A fitted model's guesses for known or invented materials (not first-principles results).

ML-r²SCAN run on KRu4Sb12 (Im-3) finished: interband ε2 (1 eV) = 8.4
ML-r²SCAN run on Al12Cd8TeSeO24 (#41) finished: largest shear d = 9.6 pC/N
ML-r²SCAN run on Zr2Ni3Zn (P4mm) finished: colour CIELAB (L*) = 76.7
ML-r²SCAN run on CrRh2Al8 (#71) finished: interband ε2 (3 eV) = 19.7
ML-HSE06 run on Be6SiO8 (#121) finished: predicted least direct gap = 8.48 eV
ML-r²SCAN run on Zr2Sb (Pnma) finished: width of hyperbolic range = 0.000 eV
ML-r²SCAN run on PuSi2 (C2/m) finished: interband ε2 (0.5 eV) = 46
ML-r²SCAN run on CaAg2GeS4 (I222) finished: largest thickness coupling k2 = 4.39 %
ML-HSE06 run on Ag2MgSiS4 (Pmn21) finished: density = 3.73 g/cm³
ML-r²SCAN run on Sr4LaMg6Zr3In2 (#194) finished: permittivity at 633 nm (ε1) = -5.5
ML-r2SCAN + spin-orbit coupling run on FrSnO2Re (#11) finished: conduction spin splitting coefficient α = 0.0000 eV Å
ML-r²SCAN run on CeAlGaNi2Ir (#129) finished: unscreened plasma energy of free electrons = 3.44 eV
ML-r²SCAN run on Pd7InP2Bi2 (#139) finished: formation energy with spin-orbit coupling = -0.38 eV/atom
ML-r2SCAN+rVV10 and r2SCAN run on Li4BeP2 (#166) finished: strongest infrared line = 566 cm-1
ML-r²SCAN run on NbAl12 (#148) finished: interband ε2 (1.5 eV) = 56.7
ML-r²SCAN run on Cu2Si2SbAs3 (#5) finished: largest longitudinal g = 14 mV m/N